Estimates for ideal, clean interfaces

Task: estimate the ML-estimated r2SCAN+rVV10 result for tetragonal Nb3Si (110)/tetragonal In (101).
Answer: work of separation per unit area 2.8 J m-2

Q: What does ML-estimated r2SCAN+rVV10 give for Fm-3m LaS(100) on P4/mmm MnPd(101)?
A: The work of separation per unit area is 1.9 J m-2.